Estimates, from a fitted model

# ML-estimated linear thermal expansion coefficient [ppm/K]
K0.98Al0.68Co0.32O2 is 13.1
Pb0.25In0.75 is 28.4
Sr2.99Y0.01Sb1.5P0.5 is 16.6
PbSe1.96S0.04 is 15.8
K0.98Sc0.44Co0.56O2 is 14.1
TmTiAgO4 is 8.4
In2HgO4 is 7.5
Al1.977Zn0.0042Fe0.0238Si0.995O5 is 7.0
CsPF6 is 34.7
B6Cl3FO7 is 22.8
Eu0.3Co3.95Sb12Rh0.05 is 10.3
Al2.01SiO4.78F1.22H0.43 (Pnma, #62) is 7.1
PdCl6 is 30.7
CdSb4S8 is 16.8
Ba0.7Ca0.3 is 20.6
Mn2Sb0.9Bi0.1 is 27.2
Ti2N2O is 7.2
Ti3Pb is 11.9
Sr2DyTaO6 is 7.9
YGa4Cu3O12 is 8.9
AlMo6S10 is 8.4
Ti0.6Zr0.4B2 is 6.5
Ge0.1Ca0.9Ce2Se4 is 13.4
SrTiF6 is 10.8
CoNi4Pt5 is 12.2
CeSiS4 is 10.3
Yb0.04Gd1.96O3 is 8.9
Y6In3SbO16 is 9.2
KRbO is 29.1
CdH2 is 25.0
Mo2I8O is 27.1
GdFeCoSb4 is 14.3